crystal & symmetry & theory & elastic shear modulus [GPa] \\
\hline
tetragonal SrCa$_{5}$Ni$_{2}$N$_{6}$ & #99 & ML-r²SCAN & 44.2 \\